According to ML-r²SCAN+rVV10, amorphous In46Al47Re7 oxide (remark: a learned potential made the glass) has a modulus of elasticity in tension of 120 GPa. According to ML-r²SCAN+rVV10, amorphous silicon-carbon-oxygen-hydrogen (11 at.% Si, 15 at.% C, 8 at.% O and 66 at.% H, mass density 2.254 g cm⁻³) (remark: a learned potential made the glass) has a modulus of elasticity in tension of 114 GPa. According to ML-r²SCAN+rVV10, a-Nb₁₇.₄Al₁₀.₃Sn₄.₅O₆₇.₈ (remark: a learned potential made the glass) has a modulus of elasticity in tension of 96 GPa. At the ML-r²SCAN+rVV10 level, amorphous nickel-hydrogen (89 at.% Ni and 11 at.% H, mass density 2.649 g cm⁻³) (remark: a learned potential made the glass) shows a modulus of elasticity in tension of 193 GPa. According to ML-r²SCAN+rVV10, a-Zr₂₆.₇Sc₈O₆₅.₃ (remark: a learned potential made the glass) has a modulus of elasticity in tension of 141 GPa. At the ML-r²SCAN+rVV10 level, amorphous iron-carbon (12 at.% Fe and 88 at.% C, mass density 2.482 g cm⁻³) (remark: a learned potential made the glass) shows a modulus of elasticity in tension of 325 GPa. According to ML-r²SCAN+rVV10, amorphous barium-arsenic-antimony (47 at.% Ba, 25 at.% As and 28 at.% Sb) (remark: a learned potential made the glass) has a modulus of elasticity in tension of 29.7 GPa. At the ML-r²SCAN+rVV10 level, a-La₁₆.₉P₁₀Si₇.₆O₆₅.₅ (remark: a learned potential made the glass) shows a modulus of elasticity in tension of 67 GPa.